ML estimates for possibly hypothetical materials (not first-principles results)

## iron-niobium-germanium-boron glass (65 at.% Fe, 9 at.% Nb, 5 at.% Ge and 21 at.% B)
ML-r2SCAN results
remark: a learned potential made the glass
formation energy E_f: 0.00 eV/atom

## amorphous Si24Y6.6Sr6.6La1.5O50.2N11
ML-r2SCAN+rVV10 results
remark: a learned potential made the glass
formation energy E_f: -2.89 eV/atom

## amorphous Ge29Se53Te18
ML-r2SCAN+rVV10 results
remark: a learned potential made the glass
formation energy E_f: -0.13 eV/atom

## amorphous Mo75Ga17Nb8 oxide
ML-r2SCAN+rVV10 results
remark: a learned potential made the glass
formation energy E_f: -2.27 eV/atom

## amorphous C65H30Si5 at 2.972 g/cm³
ML-r2SCAN+rVV10 results
remark: a learned potential made the glass
formation energy E_f: 0.39 eV/atom

## amorphous silicon-oxygen (89 at.% Si and 11 at.% O, 2.329 g/cm3)
ML-r2SCAN+rVV10 results
remark: a learned potential made the glass
formation energy E_f: -0.18 eV/atom

## amorphous Ga47Zn45Mo8 oxide
ML-r2SCAN+rVV10 results
remark: a learned potential made the glass
formation energy E_f: -1.89 eV/atom

## amorphous Hf29.6B6.3Si3.5O30.3N30.3
ML-r2SCAN+rVV10 results
remark: a learned potential made the glass
formation energy E_f: -2.47 eV/atom

## amorphous aluminum-tellurium-selenium (18 at.% Al, 47 at.% Te and 35 at.% Se)
ML-r2SCAN+rVV10 results
remark: a learned potential made the glass
formation energy E_f: -0.24 eV/atom

## amorphous Hf15.5Zr8.8Y7Al3.9O64.9
ML-r2SCAN+rVV10 results
remark: a learned potential made the glass
formation energy E_f: -3.71 eV/atom

## amorphous germanium-antimony-selenium-sulfur (35 at.% Ge, 38 at.% Sb, 21 at.% Se and 6 at.% S)
ML-r2SCAN+rVV10 results
remark: a learned potential made the glass
formation energy E_f: 0.01 eV/atom

## amorphous Fe64P23B13
ML-r2SCAN results
remark: a learned potential made the glass
formation energy E_f: -0.10 eV/atom

## amorphous zirconium-hafnium-boron-phosphorus (13 at.% Zr, 3 at.% Hf, 22 at.% B and 62 at.% P)
ML-r2SCAN results
remark: a learned potential made the glass
formation energy E_f: -0.39 eV/atom

## amorphous Hf24.3Y8.1Al2.8O64.9
ML-r2SCAN+rVV10 results
remark: a learned potential made the glass
formation energy E_f: -3.74 eV/atom

## amorphous titanium-zirconium-hydrogen (71 at.% Ti, 6 at.% Zr and 23 at.% H, 1.175 g/cm3)
ML-r2SCAN+rVV10 results
remark: a learned potential made the glass
formation energy E_f: -0.12 eV/atom

## amorphous Si55Mo30Ta15 oxynitride with 80% N
ML-r2SCAN+rVV10 results
remark: a learned potential made the glass
formation energy E_f: -1.33 eV/atom